Machine-learning estimates, not calculations

[ML-r²SCAN+rVV10] interface between Pt3Sn (111) and ZnF2 (100) (remark: this method has passed no lab check, and failed one on pairs that react): work of separation (WoS) = 0.51 J/m2
[ML-r²SCAN+rVV10] hexagonal Zr (0001)/cubic ErMg (100) interface: work of interfacial separation = 2.59 J/m2
[ML-r²SCAN+rVV10] cubic YPt3 (100)/trigonal Ba5Nb4O15 (0001) interface (remark: this method failed a lab check: work of separation): work of interfacial separation = 1.03 J/m2
[ML-r²SCAN+rVV10] Pnma Ca2Ge(001) on R-3c ScBO3(10-14): work of interfacial separation = 1.03 J/m2
[ML-r²SCAN+rVV10] interface between TiAl (101) and Sc2O3 (110) (remark: this method failed a lab check: a work of adhesion's change between two substrates): work of separation (WoS) = 1.58 J/m2
[ML-r²SCAN+rVV10] cubic ScAl3 (110)/hexagonal SrAg5 (0001) interface: work of interfacial separation = 1.97 J/m2
[ML-r²SCAN+rVV10] hexagonal Pm (0001)/hexagonal Ti3Al (0001) interface: work of interfacial separation = 2.81 J/m2
[ML-r²SCAN+rVV10] cubic Ti3InN (100)/trigonal Ti2O (0001) interface: work of interfacial separation = 4.15 J/m2
[ML-r²SCAN+rVV10] tetragonal Sr3Ti2O7 (001)/trigonal La2O2S (01-11) interface: work of interfacial separation = 1 J/m2
[ML-r²SCAN+rVV10] cubic FeCo (110)/monoclinic Ga2O3 (100) interface (remark: this method failed a lab check: work of separation): work of interfacial separation = 1.23 J/m2
[ML-r²SCAN+rVV10] cubic Fe (110)/SnSe (010) [Cmcm] interface (remark: this method failed a lab check: work of separation): work of interfacial separation = 1.65 J/m2
[ML-r²SCAN+rVV10] cubic La (100)/cubic ThRh3 (110) interface: work of interfacial separation = 4.34 J/m2
[ML-r²SCAN+rVV10] interface between Na (110) and S-terminated Ti2SC (0001) (remark: this method has passed no lab check, and failed one on pairs that react): work of separation (WoS) = 1.7 J/m2
[ML-r²SCAN+rVV10] cubic Li (110)/cubic V (100) interface: work of interfacial separation = 1.92 J/m2
[ML-r²SCAN+rVV10] cubic Ag (100)/rhombohedral KSmS2 (0001) interface (remark: this method failed a lab check: work of separation): work of interfacial separation = 0.25 J/m2
[ML-r²SCAN+rVV10] tetragonal CuAl2 (101)/tetragonal NbIr (110) interface: work of interfacial separation = 4.03 J/m2
[ML-r²SCAN+rVV10] cubic V3Ge (100)/tetragonal MgF2 (100) interface (remark: this method failed a lab check: work of separation): work of interfacial separation = 0.91 J/m2
[ML-r²SCAN+rVV10] cubic TmAu (110)/rhombohedral PtCoO2 (01-12) interface: work of interfacial separation = 3.29 J/m2
[ML-r²SCAN+rVV10] cubic Ti3AlC (100)/orthorhombic Rb2P3 (111) interface (remark: this method failed a lab check: work of separation): work of interfacial separation = 1.56 J/m2
[ML-r²SCAN+rVV10] Cc Cu2SiSe3(010) on P-43m Cu3NbS4(110): work of interfacial separation = 0.74 J/m2
[ML-r²SCAN+rVV10] Pm-3m NdCd(111) on P4mm BaTiO3(100) (remark: this method failed a lab check: work of separation): work of interfacial separation = 2.48 J/m2
[ML-r²SCAN+rVV10] tetragonal Co2B (101)/orthorhombic Ru5Si3 (010) interface: work of interfacial separation = 4.23 J/m2
[ML-r²SCAN+rVV10] P63/mmc Ho(10-11) on Pnma Cr3C2(001): work of interfacial separation = 3.75 J/m2
[ML-r²SCAN+rVV10] P-3m1 HfS2(0001) on P42/mnm MgF2(100): work of interfacial separation = 0.22 J/m2
[ML-r²SCAN+rVV10] interface between Sc (0001) and Ni2B (101) (remark: this method has passed no lab check, and failed one on pairs that react): work of separation (WoS) = 4.5 J/m2
[ML-r²SCAN+rVV10] cubic ScPtSb (100)/tetragonal BiOCl (001) interface: work of interfacial separation = 0.51 J/m2
[ML-r²SCAN+rVV10] rhombohedral AlF3 (01-12)/cubic SrS (100) interface: work of interfacial separation = 0.47 J/m2
[ML-r²SCAN+rVV10] cubic AlSb (110)/hexagonal AgCoO2 (10-10) interface: work of interfacial separation = 1.4 J/m2
[ML-r²SCAN+rVV10] P63/mmc Ti3SiC2(0001) on R-3m TlErS2(0001) (remark: this method failed a lab check: work of separation): work of interfacial separation = 1.53 J/m2
[ML-r²SCAN+rVV10] interface between Ga (010) and HfGeO4 (001) (remark: this method failed a lab check: a work of adhesion's change between two substrates): work of separation (WoS) = 0.71 J/m2
[ML-r²SCAN+rVV10] interface between Al3Sc (111) and O-terminated PtCoO2 (0001) (remark: this method has passed no lab check, and failed one on pairs that react): work of separation (WoS) = 4.34 J/m2
[ML-r²SCAN+rVV10] hexagonal Zr (0001)/cubic Li2Te (111) interface (remark: this method failed a lab check: work of separation): work of interfacial separation = 0.92 J/m2